A fitted model's guesses (not first-principles results).

According to ML-r2SCAN+rVV10 shifted to the HSE06 gap, Rb5SiBi3 in P21/c has a RI at 589 nm of 3.17.
At the ML-r2SCAN shifted to the HSE06 gap level, K2Nb3SbO11 in C2/c shows a RI at 589 nm of 2.11.
At the ML-r2SCAN shifted to the HSE06 gap with spin–orbit coupling level, Sn2SiS4 in P21/m shows a RI at 589 nm of 3.16.
According to ML-r2SCAN+U shifted to the HSE06 gap, CoTiTeO6 in P-31c has a RI at 589 nm of 2.19.
At the ML-r2SCAN+rVV10 shifted to the HSE06 gap level, Sr3MgBr8 in C222 shows a RI at 589 nm of 1.76.
According to ML-r2SCAN shifted to the HSE06 gap, Bi2Cu2O2SeS in P4mm has a RI at 589 nm of 3.84.
According to ML-r2SCAN+U shifted to the HSE06 gap, calcium indium oxide in Fd-3m has a RI at 589 nm of 1.91.
According to ML-r2SCAN+U shifted to the HSE06 gap, Ca2InSbO6 in P21/m has a RI at 589 nm of 1.97.
At the ML-r2SCAN+rVV10 shifted to the HSE06 gap level, C17H13FN2OS in P-1 shows a RI at 589 nm of 1.95.
According to ML-r2SCAN shifted to the HSE06 gap, RaSiF6 in F-43m has a RI at 589 nm of 1.42.
According to ML-r2SCAN shifted to the HSE06 gap, InB2PdO2F7 in P-1 has a RI at 589 nm of 1.57.
According to ML-r2SCAN+U shifted to the HSE06 gap, Cr4O5F2 in P-1 has a RI at 589 nm of 2.09.
At the ML-r2SCAN shifted to the HSE06 gap level, Li3PtFe3O8 in R-3m shows a RI at 589 nm of 2.26.
According to ML-r2SCAN+U shifted to the HSE06 gap, Ca3Ge3O8 in P-1 has a RI at 589 nm of 1.95.
According to ML-r2SCAN shifted to the HSE06 gap, Sr2Ca5Mg3Ge5 in Cm has a RI at 589 nm of 4.80.
At the ML-r2SCAN shifted to the HSE06 gap level, Li2CO3 in C2/c shows a RI at 589 nm of 1.55.
According to ML-r2SCAN+rVV10 shifted to the HSE06 gap, C11H15V5O2 in P-1 has a RI at 589 nm of 2.43.
According to ML-r2SCAN shifted to the HSE06 gap, Ba4Zn3F14 in P-62m has a RI at 589 nm of 1.55.
At the ML-r2SCAN shifted to the HSE06 gap level, YAl2MoO7 in P-1 shows a RI at 589 nm of 2.23.
According to ML-r2SCAN shifted to the HSE06 gap, Na2BaCo4Si4O16 in Iba2 has a RI at 589 nm of 2.00.
At the ML-r2SCAN shifted to the HSE06 gap level, Ra2LuNbO6 in Fm-3m shows a RI at 589 nm of 2.14.
At the ML-r2SCAN+rVV10 shifted to the HSE06 gap level, C16H21NO in P21 shows a RI at 589 nm of 1.71.
According to ML-r2SCAN+rVV10 shifted to the HSE06 gap, BaInNbSe4 in P21/m has a RI at 589 nm of 3.28.
At the ML-r2SCAN+rVV10 shifted to the HSE06 gap level, C26H22Cl2N2O2 in P-1 shows a RI at 589 nm of 1.97.
According to ML-r2SCAN+U shifted to the HSE06 gap, Tl2Fe2CNO8 in R32 has a RI at 589 nm of 2.12.
According to ML-r2SCAN+rVV10 shifted to the HSE06 gap, SiGe21H24S2O10 in P1 has a RI at 589 nm of 2.26.
At the ML-r2SCAN shifted to the HSE06 gap level, TaSO5 in P1 shows a RI at 589 nm of 1.90.
At the ML-r2SCAN+rVV10 shifted to the HSE06 gap level, B10H19Br2Rh3 in P21 shows a RI at 589 nm of 2.19.
According to ML-r2SCAN+rVV10 shifted to the HSE06 gap, K2BaMo2O8 in R3m has a RI at 589 nm of 1.88.
According to ML-r2SCAN+rVV10 shifted to the HSE06 gap, Ba2SmGaFe4S11 in R-3 has a RI at 589 nm of 3.29.
At the ML-r2SCAN+rVV10 shifted to the HSE06 gap level, C30H22Br8Mn2La4O12 in P-1 shows a RI at 589 nm of 1.91.
According to ML-r2SCAN+rVV10 shifted to the HSE06 gap, NaK2P in Fm-3m has a RI at 589 nm of 3.01.